Machine-learning estimates, not calculations

I4/mcm TiSb2(110) on Pmmn Ag3Sn(001) | ML-predicted r2SCAN+rVV10 | separation work 1.8 J/m2
hexagonal CaAgP (10-10)/tetragonal Ba3In2O6 (001) stack | ML-predicted r2SCAN+rVV10 | separation work 1.16 J/m2